## Y3Pt2Zn4 (C2/m)
ML-r2SCAN results
elastic constant C44: 30.7 GPa

## BaSc3VBr2O7 (P-1)
ML-r2SCAN results
elastic constant C44: 22.6 GPa

## Rh3In2S2 (R-3m)
ML-r2SCAN results
elastic constant C44: 57.3 GPa

## Ti4H14ClErO9 (C2/c)
ML-r2SCAN+rVV10 results
elastic constant C44: 23.9 GPa

## MgBi4 (I4/mmm)
ML-r2SCAN results
elastic constant C44: 6.3 GPa

## Li2FeF4 (I41/amd)
ML-r2SCAN+U results
elastic constant C44: 28.7 GPa

## Li5NAt2 (Immm)
ML-r2SCAN results
elastic constant C44: 13.9 GPa

## MgNiAl4O8 (R3m)
ML-r2SCAN+U and HSE06 results
elastic constant C44: 80.7 GPa

## PaCu2As2 (C2/m)
ML-r2SCAN+rVV10 results
elastic constant C44: 43.8 GPa

## Ga9Sb13 (Amm2)
ML-r2SCAN+rVV10 results
elastic constant C44: 26.9 GPa

## Bi6AlNb3O18 (P1)
ML-r2SCAN results
elastic constant C44: 52.0 GPa

## Ca4HfMgIn12Si4Ni4 (Pm)
ML-r2SCAN results
elastic constant C44: 40.8 GPa

## Mg2Zn2Al (P4/mbm)
ML-r2SCAN results
elastic constant C44: 34.1 GPa

## Ca4ZrNb3N8 (R-3m)
ML-r2SCAN results
elastic constant C44: 142.2 GPa

## TiTaRhAu (P4mm)
ML-r2SCAN results
elastic constant C44: 97.5 GPa

## Zr2Nb3In (P4/mmm)
ML-r2SCAN results
elastic constant C44: 46.7 GPa